Read every value below as a machine-learned estimate of what the stated method would give, not as a calculation or measurement. Some random noise has been added.

According to estimated HSE06, the neutral-pair binding energy for Sc occupying one Ga site with the Al-on-Ga substitution as its nearest neighbour in zinc-blende GaAs equals about 0.4 eV.
In this work, the best-site segregation energy (interface minus semiconductor interior) for interstitial N at the interface that Si(001) forms with Hf5Ge3 (Mn5Si3 type) (remark: an idealized interface) at the estimated r2SCAN level is about -2.2 eV.
Using estimated HSE06, we find that the pair binding strength (energy by which the neutral pair lies below its separate neutral constituents) for a single F atom replacing As next to the Br_As substitutional defect in GaAs (F-43m) is 1.1 eV.
Checked the estimated HSE06 pair binding energy (energy of the isolated neutral defects minus that of the neutral pair) for Si3N4 (P63/m) containing the O interstitial and substitutional Ge on the Si site as nearest neighbours and got 1.1 eV.
Entry for the Fe_i defect trapped by a vacancy whose nearest neighbours include four Sb in Si: estimated HSE06 trap binding energy (last interstitial only, all species neutral, positive if trapped) = 1.1 eV.
What does estimated HSE06 give for the pair binding energy (energy of the isolated neutral defects minus that of the neutral pair) of wurtzite BeO containing the Be monovacancy and one Na atom in an interstitial position as nearest neighbours? 10.5 eV.
The estimated HSE06 value of the pair stabilization energy (energy saved by combining two neutral defects into a neutral complex) for the V_Se defect and B at a site normally held by Zn in adjacent positions in the ZnSe (F-43m) lattice is 0.7 eV.
The estimated r2SCAN functional places the segregation energy (dopant energy at the best interface site minus that inside the semiconductor) for the S interstitial at the boundary between Si(001) and a film of amorphous Al2Ti2O7 (remark: an idealized interface; a learned potential made the glass) at -3.2 eV.
At the estimated r2SCAN level, the separation energy per unit area (after relaxation, impurity kept on the side that minimizes the energy) for the Cr(110)-on-Ta-ended tungsten carbide-type TaN(0001) interface carrying S at 0.25 monolayer coverage (remark: not checked against measurements) is about 3.5 J/m².
Estimated HSE06 | an interstitial C atom held at a monovacancy with three Sn substituted in its first shell in germanium | neutral-interstitial binding energy | about 4.36 eV
Within estimated HSE06, the pair binding strength (energy by which the neutral pair lies below its separate neutral constituents) for the nearest-neighbour configuration of an added Pd atom on top of the layer and a single N atom replacing Se in monolayer MoSe2 comes to about 1.94 eV.
Evaluating the sequential binding energy (energy with which the preformed neutral cluster holds one further neutral interstitial) for the complex formed when the W interstitial joins a vacancy with one Ga on neighbouring lattice sites in germanium with estimated HSE06 gives 2.8 eV.
